Surrogate-model predictions for possibly hypothetical materials (not first-principles results).

| compound | symmetry | system | functional | remark | result |
|---|---|---|---|---|---|
| AuGe3Ru4 | Pmm2 | - | ML-r²SCAN | - | Debye temperature 351 K |
| CaIn2LaPd4 | P-6m2 | - | ML-r²SCAN | - | daylight transmission at 10 nm thickness 47.2 % |
| Be4Ca9P8Te | C2/m | calculated at 300 K | ML-r2SCAN+rVV10 | - | median mean free path (MFP) of heat-conducting phonons 26.6 nm |
| HfTe3 | Cmcm | - | ML-r2SCAN+rVV10 | - | daylight transmission at 10 nm thickness 42.9 % |
| amorphous In41P34W25 oxide | - | - | ML-r2SCAN with HSE06's shift | a learned potential made the glass; this method failed a lab check | n at 633 nm 1.804 |
| CeZrSi2 | Amm2 | - | ML-r²SCAN | - | imaginary part of the interband dielectric function at 0.5 eV 47 |
| AgPt3Ti2 | P4/mmm | - | ML-r²SCAN | - | elastic constant C11 330 GPa |
| Ag3La16Mg6Y8 | Amm2 | - | ML-r²SCAN | - | imaginary part of the interband dielectric function at 2 eV 18.4 |
| ordered Mg0.5Zn0.5GeP2 | I-4 | - | ML-HSE | - | index of refraction 2.99 |
| AgAu6Sn8 | P-6m2 | - | ML-r²SCAN | - | solar energy absorption of an opaque layer 22.3 % |
| BiNTi3 | Cmcm | - | ML-r²SCAN | - | Debye temperature 342 K |
| CuGaGe2Si4 | I-4 | - | ML-HSE | - | predicted Eg (direct) 1.20 eV |
| AsAu3C2Y6 | C2/m | - | ML-r²SCAN | - | imaginary part of the interband dielectric function at 3 eV 9.6 |
| RhV11 | Immm | - | ML-r²SCAN | - | root-mean-square Fermi velocity 3.62 ×10⁵ m/s |
| CaGaIr2Te | P4/nmm | - | ML-r²SCAN | - | ρ0 × λ 18.0 ×10⁻¹⁶ Ω m² |
| Rh(111) on O-ended PtCoO2(01−11) (delafossite structure) | - | - | ML-r2SCAN+rVV10 | this method failed a lab check | work of adhesion (lesser of the work of separation and twice the metal surface energy) 2.67 J/m2 |